Calculated results with some random noise added

According to approximate r2SCAN, mobile interstitial Sb with charge +3 in InGaZnO4 in P2/m (ordered crystalline) (remark: In r2SCAN a form with the displaced host atom further from the guest, or the host further rearranged, lies up to 0.3 eV below the lowest compact form) has a hopping barrier for long-range diffusion (along [0 1 0]) of 1.78 eV.